Surrogate-model predictions

potassium magnesium fluoride (110)–beryllium(0001) interface | estimated r²SCAN+rVV10 (remark: this method failed a lab check: a work of adhesion's change between two substrates) | work of separation W_sep 0.6 J m-2
Pm-3m VIr3(111) on Fddd TiSi2(001) | estimated r²SCAN+rVV10 | work of separation W_sep 5.3 J m-2
yttrium orthovanadate (110)–zirconium(0001) interface | estimated r²SCAN+rVV10 (remark: this method failed a lab check: a work of adhesion's change between two substrates) | work of separation W_sep 2.3 J m-2
face-centered cubic palladium(110) on top of cubic zinc selenide (110) | estimated r²SCAN+rVV10 (remark: this method failed a lab check: work of separation) | work of separation W_sep 2 J m-2
hexagonal magnesium(0001) on top of tetragonal niobium tetratelluride (111) | estimated r²SCAN+rVV10 | work of separation W_sep 1 J m-2
La(111) on HfSiO4(100) (zircon structure) | estimated r²SCAN+rVV10 (remark: this method failed a lab check: a work of adhesion's change between two substrates) | work of separation W_sep 1.5 J m-2
rhombohedral NaTmS2(10-14) on top of orthorhombic dicalcium stannide (001) | estimated r²SCAN+rVV10 | work of separation W_sep 1 J m-2
orthorhombic palladium monosilicide (111) on top of rhombohedral RbDyO2(10-11) | estimated r²SCAN+rVV10 (remark: this method failed a lab check: work of separation) | work of separation W_sep 1.6 J m-2